tetragonal Ga2 S2 Te1 in I4_1md, Ga vacancy hopping, ion charge: 1, path: the easiest
functional: ML-HSE06 on a learned potential's paths
migration barrier: 1.0 eV

ScHf2Ga4 in I4/mmm, Ga migration by the vacancy mechanism, path: the easiest
functional: ML-r²SCAN on a learned potential's paths
migration barrier: 0.7 eV